| crystal | theory | remark | formation energy per atom (E_form) [eV/atom] |
|---|---|---|---|
| melt-quenched amorphous (TiO2)0.876(Nb2O5)0.124 | ML-r2SCAN+rVV10 | a learned potential made the glass | -3.19 |
| melt-quenched amorphous Ge32Si38Se30 | ML-r2SCAN+rVV10 | a learned potential made the glass | -0.03 |
| melt-quenched amorphous Ba34W14Se52 | ML-r2SCAN+rVV10 | a learned potential made the glass | -1.29 |
| melt-quenched amorphous (SnO2)0.675(Nb2O5)0.325 | ML-r2SCAN+rVV10 | a learned potential made the glass | -2.31 |
| melt-quenched amorphous Ge10Te64Se20S6 | ML-r2SCAN+rVV10 | a learned potential made the glass | 0.05 |
| melt-quenched amorphous Ge63As7Se23S7 | ML-r2SCAN+rVV10 | a learned potential made the glass | 0.01 |
| amorphous Zn73Hf18Lu9 oxide | ML-r2SCAN+rVV10 | a learned potential made the glass | -2.26 |
| amorphous Co52B34Fe4O10 | ML-r2SCAN meta-GGA | a learned potential made the glass | -0.17 |